| formula | symmetry | theory | bulk modulus [GPa] |
|---|---|---|---|
| Nb24Zn4RuRh3 | Pm-3 | ML-r2SCAN | 189 |
| MoCo2Ga2MnTa2 | P-1 | ML-r2SCAN | 186 |